Neural-network predictions for known or invented materials (not simulated directly)

* Ta7In4Pt15Rh45(111) surface in P4/m: ML-r2SCAN E_surf 2.38 J m-2
* Sc6P5Se in C2/m: ML-r²SCAN+rVV10 estimated electronic band gap 0.00 eV
* W solute in Ta at 700 K: ML-r2SCAN grain boundary segregation free energy -0.13 eV
* Mg9GaAgHg7S18 in I-42d, at a temperature of 300 K: ML-r²SCAN+rVV10 lattice thermal conductivity κl in the absence of isotopic disorder 0.80 W/(m K)